Values estimated by a neural network for known or invented materials (not first-principles results)

ML-r2SCAN with hybrid band edges run on a-B₀.₇La₀.₃O₁.₀₉N₀.₂₇ deposited on SiGe (remark: a learned potential made the glass; this method failed a lab check) finished: electron barrier = 2.79 eV
ML-r2SCAN with hybrid band edges run on a-Zr₀.₆Tm₀.₄O₁.₈ deposited on 4H-SiC (remark: a learned potential made the glass; this method failed a lab check; 4f levels left out) finished: electron barrier = 0.34 eV
ML-r2SCAN with hybrid band edges run on a-In₀.₈Al₀.₂O₁.₅ deposited on 4H-SiC (remark: a learned potential made the glass; this method failed a lab check) finished: electron barrier = -1.85 eV
ML-r2SCAN with hybrid band edges run on amorphous Ta0.9Ti0.1O2.45 on GaAs (remark: a learned potential made the glass; this method failed a lab check) finished: electron barrier = 1.06 eV